Values estimated by a neural network for real and hypothetical materials

ML-r2SCAN meta-GGA gives amorphous Si38Ti26Ta22Al14 oxynitride with 21% N (remark: a learned potential made the glass) an energy of formation of -2.5 eV per atom.
ML-r2SCAN+rVV10 predicts that an orthorhombic SrCaGe(100)/hexagonal WS2(0001) stack (remark: this method failed a lab check) has an interface separation energy of 0.6 J/m^2.
ML-r2SCAN+rVV10 with HSE06 band edges predicts that 1L PdS2 on a MoSi2(110) electrode (remark: this method failed a lab check) has a φBn of 0.7 eV.
ML-r2SCAN meta-GGA gives CaLaCuGe3 (space group #69) a G-modulus of 50 GPa.
ML-r2SCAN+rVV10 predicts that amorphous Ge54Ba38La8 oxide (remark: a learned potential made the glass) has a Young's modulus E of 53 GPa.
ML-HSE06+SOC predicts that the In0.0625Al0.9375As0.4375P0.5625/AlP0.6875As0.3125 interface, coherently strained to (001)-oriented GaAs (remark: this method failed a lab check) has a valence band offset ΔEv (positive if lower in AlAs0.3125P0.6875) of 0.1 eV.
ML-r2SCAN+rVV10 predicts that WMgSiOx glass (W:Mg:Si = 67:29:4) (remark: a learned potential made the glass) has a Young's modulus E of 47 GPa.
ML-r2SCAN+rVV10, quasi-harmonic to first order gives Cs2NdYTe4 (space group #10) a r2SCAN-calculated average linear thermal expansivity at room temperature of 15 ×10⁻⁶ K⁻¹.
ML-r2SCAN+rVV10 gives a neutral chlorine vacancy defect (Vac_Cl) in KGdCl4 (space group #2) (Cl-rich) a formation energy E_f of 4.1 eV.
an ML model of the study of a defect (r2SCAN+rVV10, against HSE06's band edges) predicts that a cobalt interstitial (Co_i) in Ga4GeSb2Se (space group #121) (remark: further charges may be stable) has a ΔHf of the defect at EF = E_VBM + Eg/2 in its most favorable growth limit of 2.3 eV.
ML-r2SCAN meta-GGA gives the SrCu3Zn2(1 1 1) surface (space group #63) an E_vac − EF of 3.2 eV.
ML-r2SCAN meta-GGA gives LaCdTl (space group P63/mmc) a K0 of 55 GPa.